Machine-learning estimates, not calculations

formula & theory & remark & work of separation [J m⁻²] \\
\hline
LuIr$_2$(111) (Fd$\bar{3}$m)/Ge$_4$As$_2$Te$_7$(0001) (R$\bar{3}$m) interface & ML-predicted r2SCAN+rVV10 & this method failed a lab check: work of separation & 2.12 \\
Gd$_2$BiO$_2$(103) (I4/mmm)/HfSiO$_4$(110) (I4$_1$/amd) interface & ML-predicted r2SCAN+rVV10 & this method failed a lab check: work of separation & 1.03 \\
LaMg(110) (Pm$\bar{3}$m)/Sr$_3$Ti$_2$O$_7$(001) (I4/mmm) interface & ML-predicted r2SCAN+rVV10 & this method failed a lab check: work of separation & 1.08 \\
La(111) on Sr-ended SrZrO3(010) (orthorhombic perovskite structure) & ML-predicted r2SCAN+rVV10 & this method failed a lab check: a work of adhesion's change between two substrates & 1.3 \\